Within ML-r²SCAN, CuFeMg<sub>2</sub> (Cmme) is found to have a shear modulus of 39.6 GPa.

Within ML-r²SCAN, Rh<sub>4</sub>RuV<sub>3</sub> (Amm2) is found to have a shear modulus of 117 GPa.

Within ML-r2SCAN+rVV10, Co<sub>3</sub>S<sub>5</sub>Tl (P2<sub>1</sub>/m) is found to have a hole mass of 1.44 m_e.

Within ML-r2SCAN+U, BaWO4 (I41/a) is found to have an energy of formation of -2.85 eV/atom.

Within ML-r²SCAN, the Ga<sub>2</sub>N<sub>4</sub>SiSr(101) surface (I-42m) (from the bulk band edges) is found to have an ionization energy of 3.12 eV.

Within ML-HSE, AgIrO<sub>6</sub>V (P-31c) is found to have a predicted band gap of 0.53 eV.

In<sub>2</sub>AsP(001) contacted by PtTe<sub>2</sub> was studied in ML-r2SCAN with HSE06 band edges (remark: this method failed a lab check), where its electron barrier equals 0.13 eV.

BaF<sub>6</sub>Ti (Fm-3m) (at 300 K) was studied in ML-r2SCAN+U+rVV10, where its isotopically pure lattice thermal conductivity equals 1.30 W/(m K).